ML-r²SCAN gives MgSnP2O7 [P21/c] a static permittivity of 10.6.
ML-r²SCAN gives In₂Li₅S₆SbTe₂ [P31m] (temperature: 300) a mean lattice thermal conductivity with one isotope of each element at 300 K by the Boltzmann equation in r2SCAN of 4.1 W/(m K).
ML-r²SCAN+rVV10 predicts that C12H20N2OZr [P21] has a hole mass of 8.0 m_e.
ML-r²SCAN predicts that a dilute Sc dopant in zirconium [P6₃/mmc] has a heat of solution from its element of -0.02 eV.
ML-r²SCAN+rVV10 with HSE06 band edges gives a film of ZnO₂H₂(001) on ZnAl₂O₄(100) a valence offset (film less substrate) of -0.05 eV.
ML-r²SCAN predicts that Ir₂₁Pd₂Sc₄ [P-6m2] has a plasma frequency of 3.68 eV.
ML-r²SCAN+U, with HSE06's ε∞ gives F₆LiMnV [P321] a static permittivity of 7.4.
ML-HSE gives O₆TeW [P2₁/c] an estimated band gap of 3.27 eV.
ML-r²SCAN predicts that Be3GaFe12Si6B2 [I4/mcm] has a phonon-limited resistivity at 300 K of 62 μΩ cm.
ML-r²SCAN+rVV10 with HSE06 band edges gives a film of Cs₂PtCl₆(111) on WSe₂(0001) a valence offset (film less substrate) of -2.34 eV.
ML-r²SCAN+rVV10 predicts that MnSb(10-10)/Rh(100) (remark: this method failed a lab check) has a work of separation of 3.22 J/m².
ML-r²SCAN with HSE06 band edges gives a VSi₂ contact to Ga₂AsP(001) (remark: this method failed a lab check) an electron barrier of 1.05 eV.
ML-HSE predicts that N on S's site in WS2 [P63/mmc] (remark: further charges may be stable) has a transition level above valence band (0/-1) of 0.15 eV.
ML-HSE predicts that C₁₅H₁₄AuCl₂NS₂ [C2/c] has an estimated band gap of 2.99 eV.
ML-HSE predicts that a Br_{S} center in B₃PS₃ [C222₁] (remark: further charges may be stable) has a transition level above valence band (+1/0) of 1.91 eV.
ML-r²SCAN+rVV10 gives Tl2Bi16Te6S3 [C2/m] an energy of formation of -0.19 eV/atom.